AuAgZn<sub>4</sub> [P4/mmm] | ML-r²SCAN | formation energy -0.05 eV/atom
BeGeCl<sub>4</sub> [Cmcm] | ML-r2SCAN+rVV10 | formation energy -1.27 eV/atom
SbTeAsSN2 [P2/m] | ML-rev-vdW-DF2 | formation energy 0.12 eV/atom
Ga<sub>6</sub>Ac<sub>2</sub>Sr<sub>9</sub>P<sub>14</sub> [P2/m] | ML-HSE | formation energy -1.07 eV/atom